Rough figures, taken from calculations and perturbed at random

With approximate HSE06, we obtain for Zr on Hf's site next to a vacancy of O in HfO2 (Pca21) a trap level E_t − E_v (0/-) of 5.35 eV.